Formula, Theory, Remark, Result
amorphous Si26Sb32Te42, ML-HSE06, a learned potential made the glass, predicted energy gap excluding band tails 1.40 eV
amorphous As95Sc5 oxide, ML-HSE06, a learned potential made the glass, predicted E_gap (incl. tail states) 4.40 eV
Ge3As20Te53Se24 glass, ML-HSE06, a learned potential made the glass, predicted energy gap excluding band tails 1.46 eV
Si0.76Al0.24O0.94N0.627 glass, ML-r2SCAN, a learned potential made the glass, predicted E_gap (incl. tail states) 3.69 eV